Estimates, from a fitted model

ML-estimated elastic constant C33 [GPa]
O0.1Sb0.9, 60
ScCu2Rh2C, 281
Tl3SbSe3, 30.5
LiRbSeO4, 51
ZrGa2.55Ni0.45 (I4/mmm, No. 139), 198
K3Ba2LiCr4O16, 70
Zn0.0126Mg0.0504Zr0.063Al0.874N, 330
Sm3LiFe2S8, 99
La2W, 94
CLaOP, 91
Te0.04Ge0.96O, 66
Cu3S, 135
Zn2GeTe4, 55
AlN0.99O0.01, 383
VSn8, 92
MgInCoO4 (R-3m, No. 166), 269
Mg0.0448Ga0.0112Hf0.056Al0.888Si, 168
Sr13B6O12H8, 96
LiFeF4, 110
Nd2SnO, 126
NbGa2, 251
LaCl2.88Br0.12, 65
Pr3Ni29Ge4Pd10, 262
CeTl2, 84